Approximate values: calculated results with some random noise added.

Note on a C atom occupying an O lattice site paired with a vacant O site (C_O–Va_O) in monoclinic zirconium oxide (P21/c): E(d = 4.3 Å) − E(nearest pair) for q = 0 (lowest found) with approximate DFT (r2SCAN) is 0.35 eV.
Result for N on O's site next to Y on Hf's site in monoclinic HfO2 (P21/c), approximate DFT (r2SCAN) level, E(d = 4.6 Å) − E(nearest pair) for q = -2 (lowest found): -0.16 eV.
The short answer is that the approximate DFT (r2SCAN) E(d = 4.54 Å) − E(nearest pair) for q = -1 (lowest found) for an As atom occupying a N lattice site paired with a Be atom occupying a Ga lattice site (As_N–Be_Ga) in wurtzite gallium(III) nitride (P63mc) (remark: As_N–Be_Ga can rearrange into a lower defect) is 0.24 eV.
[approximate DFT (r2SCAN)] The E(d = 4.41 Å) − E(nearest pair) for q = +2 (lowest found) for an As atom occupying a Ge lattice site paired with a F atom occupying an O lattice site (As_Ge–F_O) in tetragonal germanium oxide is about -0.36 eV.
For the E(d = 3.65 Å) − E(nearest pair) for q = +2 (lowest found) for F on O's site next to Sn on Ga's site in beta-Ga2O3 (C2/m), the approximate DFT (r2SCAN) value is -0.37 eV.
In the approximate DFT (r2SCAN) description of an O atom occupying a N lattice site paired with an Y atom occupying an Al lattice site (O_N–Y_Al) in wurtzite aluminum nitride, the E(d = 4.37 Å) − E(nearest pair) for q = +1 (lowest found) is 0.55 eV.
